Estimates, from a fitted model

# ML-estimated elastic modulus [GPa]; ML-estimated Debye θ [kelvins]; ML-estimated heat of formation [eV/atom]
Hf0.89Nb0.11B2 = 532, 700, -1.06
Nd1.96Ho0.04Si2O7 = 144, 460, -3.57
Mn2FeB2 = 316, 660, -0.37
AlTi3N = 232, 550, -1.03
Co4Sb11.01Sn0.99 = 150, 310, -0.15
Fe3.55Ge0.45N0.95 = 195, 410, -0.10
Cr0.9Sn0.1O2 = 244, 660, -2.07
HHf4CN4 = 343, 460, -1.53
CuGe [I41/a] = 120, 330, 0.00
Gd2Si3Cr2 = 155, 360, -0.64
Mg2Sb = 48.8, 260, -0.38
Ba0.92Ni4Sb0.6Sn11.4 = 98, 250, -0.29
WNbHoC3 = 389, 530, -0.54
Cu5Co8 = 174, 400, 0.05
LaNi2P0.99Ge1.01 = 158, 370, -0.89
Co3.62Si0.38Pd0.95 [I4/mcm] = 195, 380, -0.14
Ga4Nb = 164, 340, -0.27
Zr6K2O13 = 177, 500, -3.54
V3Ti2Ge4N [Fm-3m] = 262, 490, -0.70
CdK2Ge2O6 = 76, 340, -1.93
Te0.01Zr0.99O0.935 = 260, 490, -2.92
V0.26Ta0.74 [Im-3m] = 157, 260, -0.02
GaH9C3 = 12.8, 270, -0.06
Hf0.66Nb0.34B2 = 557, 740, -1.01